Learned estimates of DFT results for known or invented materials:

Compound	Symmetry	Theory	Conduction-band effective mass [m_0]
Bi2SnO6	Pna2_1, #33	ML-r2SCAN+U	1.20
NaLiBe2F6	C2/c, #15	ML-DFT-r2SCAN	0.67
Li4V4CdHg3O16	P-42_1m, #113	ML-r2SCAN+rVV10	1.26
NaV3O8	P2_1/m, #11	ML-DFT-r2SCAN	2.71
Ca3Ac2ScCu3Se9	P42/mnm	ML-DFT-r2SCAN	0.81
Hf7SiO16	P1	ML-DFT-r2SCAN	4.2
Ac6MoPbI3F21	Fdd2	ML-DFT-r2SCAN	14.1
BaLuAlS4	P2_1/m, #11	ML-r2SCAN+rVV10	0.63
Sn4SeI6	C2/m	ML-r2SCAN+rVV10	0.38
Tl3BiSc2S6	C2/m, #12	ML-r2SCAN+rVV10	0.38
Nb2(SO4)3	P4_2/mnm, #136	ML-DFT-r2SCAN	4.3
Fr3Sb4Se2N12	P-1, #2	ML-r2SCAN+rVV10	1.30
C14H12ClIS2O3	P-1, #2	ML-r2SCAN+rVV10	7.3
RbSnCl3	Cm	ML-r2SCAN+U+rVV10	0.68
MgScV4CuO13	Ama2	ML-r2SCAN+U	4.9
Sb6CdO12	R-3, #148	ML-DFT-r2SCAN	2.18